A fitted model's guesses for known or invented materials.

[ML-r²SCAN] cubic DyYFe4 in F-43m: mean interband ε2 from 800 to 2500 nm = 37